Machine-learning estimates, not calculations

ML-estimated HSE06 run on wurtzite ZnO, P at an O site next to Re substituting for Zn finished: complex binding energy for total charge +1 = 1.73 eV
ML-predicted HSE06 run on fluorite CaF2, F at an interstitial site and the Zn_Ca substitutional defect side by side (remark: shallow levels aren't counted) finished: position of the -1/-3 level above the VBM = 8.58 eV
ML-estimated HSE06 run on zinc blende ZnS, H at an interstitial site next to vanadium at an interstitial site finished: binding energy of the complex (H_i (q = +1) + vanadium_i (q = +2) -> (H_i–vanadium_i) (q = +3), energy cost of separating the pair) = -0.75 eV
ML-HSE06 run on bixbyite In2O3, S substituting for O next to an extra, interstitial Ni atom finished: binding energy (attraction positive) for S_O(+4) + Ni_i(+2) → S_O–Ni_i(+6) = -2.04 eV
ML-HSE06 run on alpha-SnO (P4/nmm), Ba_Sn substitutional defect immediately neighbouring B at a site normally held by Sn (remark: shallow levels aren't counted) finished: transition level for +1/-1 relative to the VBM = 0.42 eV
ML-predicted HSE06 run on α-Al2O3, first-neighbour pair formed by a single Fe atom replacing Al and one Ca atom in place of a host Al atom finished: fixed-charge binding energy (q = -1) = 0.24 eV
surrogate HSE06 run on diamond-cubic Ge, In-on-Ge substitution next to the K interstitial finished: neutral complex dissociation energy = 1.18 eV
ML-r2SCAN run on InGaAs2 (P-4m2), interstitial Nb atom carrying total charge +3, ordered zinc-blende finished: migration barrier = 1.16 eV
ML-estimated HSE06 run on β-Si3N4, Sn-on-Si substitution immediately neighbouring Fe at an interstitial site (remark: shallow levels aren't counted) finished: 0/-1 thermodynamic level below the CBM = 1.86 eV
surrogate HSE06 run on Si-I, Cu on Si's site next to In on Si's site (remark: shallow levels aren't counted) finished: thermodynamic charge transition level (-1/-2) from the valence band = 1.02 eV
ML-estimated HSE06 run on β-Ga2O3, single Ge atom replacing Ga adjacent to a single Ga atom replacing O finished: binding energy of the complex formed via Ga_O(+5) + Ge_Ga(+1) → Ga_O–Ge_Ga(+6) = -1.48 eV
surrogate HSE06 run on GaN (P63mc), diffusing Si interstitials carrying total charge 0, wurtzite finished: hopping barrier for long-range diffusion = 1.16 eV
ML-predicted HSE06 run on bulk hexagonal BN, Zr occupying one B site immediately neighbouring the Ti_B substitutional defect (remark: shallow levels aren't counted) finished: depth of the 0/-1 level below the CBM = 1.14 eV
estimated HSE06 run on monoclinic ZrO2, one Ni atom in an interstitial position directly beside Ga at a site normally held by Zr (remark: shallow levels aren't counted) finished: ε(+1/0) − E_V = 2.43 eV
surrogate HSE06 run on α-quartz SiO2 (P3221), complex of Fe occupying one Si site and Ga occupying one Si site at nearest-neighbour separation finished: energy gain upon Fe_Si(+1) + Ga_Si(0) → Fe_Si–Ga_Si(+1) = 0.6 eV
ML-HSE06 run on ferroelectric orthorhombic HfO2, Li on Hf's site next to Zr on Hf's site (remark: shallow levels aren't counted) finished: transition level above valence band (-1/-3) = 1.66 eV
ML-estimated r2SCAN run on AlAs (F-43m), N on interstitial sites in the +1 charge state, zinc-blende finished: kinetic barrier to long-range diffusion = 1.63 eV
surrogate HSE06 run on bulk 2H-MoS2, first-neighbour pair formed by the Ca-on-Mo substitution and Ta at a site normally held by Mo (remark: shallow levels aren't counted) finished: -1/-2 charge-state transition energy above the VBM = 0.72 eV
ML-HSE06 run on 3C-GaP, interstitial Ni directly beside B substituting for Ga (remark: shallow levels aren't counted) finished: transition level above valence band (+2/+1) = 0.04 eV
ML-HSE06 run on cubic InP (F-43m), Be on In's site next to interstitial Ni finished: neutral complex dissociation energy = 1.06 eV
estimated r2SCAN run on ZnSe, +2 state of Zr in interstitial configuration, zinc-blende finished: migration barrier = 1.36 eV
surrogate HSE06 run on w-AlN, titanium replacing an aluminum atom beside a tin atom occupying an aluminum site finished: pair binding energy for a Fermi level at the valence band's top = -0.53 eV
ML-predicted HSE06 run on cubic ZnTe, complex of Be replacing a Zn atom and Li in place of one Zn atom finished: binding energy when E_F lies at mid-gap = 0.04 eV
ML-predicted HSE06 run on orthorhombic Si2N2O, In on Si's site next to Te on O's site finished: Fermi-level-dependent binding energy at the conduction band's bottom = -0.59 eV